Estimates, from a fitted model

# ML-estimated lattice parameter c [angstroms]; ML-estimated melting point [K]
GdAgN$_2$ (space group P4/nmm, No. 129): 8.6, 1514
Zr$_2$Zn (space group I4/mmm, No. 139): 11.6, 1448
EuB$_6$Pt$_{12}$ (space group R$\bar{3}$m, No. 166): 9.9, 1709
Sm$_2$AgO$_4$ (space group I4/mmm, No. 139): 13.3, 1875
LiAl$_4$Fe$_3$ (space group P6$_3$mc, No. 186): 6.3, 1351
ScCuAl (space group P63mc): 4.94, 1371
RbSrBi (space group P6$_3$/mmc, No. 194): 9.2, 1217
HfMnTe (space group P$\bar{6}$2m, No. 189): 5.7, 1762
DyAlTe$_3$ (space group R$\bar{3}$, No. 148): 13.2, 1293
Ba$_2$Al$_7$Pt (space group P4mm, No. 99): 9.4, 1451
FePd5In4 (space group P4/mmm): 8.2, 1287
Ca$_{0.8}$Cd$_{0.2}$CO$_3$ (space group R$\bar{3}$c, No. 167): 14.3, 1326
YbRh$_{1.7}$Ni$_{0.3}$Si$_2$ (space group I4/mmm, No. 139): 9.7, 1842
Tb$_7$InCu$_4$Ge$_{12}$ (space group P4/m, No. 83): 5.2, 1373
La$_2$MnO$_5$Pb (space group P4/mbm, No. 127): 8.0, 1743
AgNiTb (space group P$\bar{6}$2m, No. 189): 4.57, 1212